# Values estimated by a neural network for known or invented materials

Ag2 Ge1 Mg1 Se4 in I-42m, No. 121, N on the Se site by ML-r2SCAN with HSE06 band edges (remark: further charges may be stable) → (0/-1) CTL above the VBM 0.32 eV
BaPdTeO6 in P312, Sm on Pd's site by ML-hybrid DFT (HSE06) (remark: further charges may be stable; 4f levels left out) → (0/-1) CTL above the VBM 0.75 eV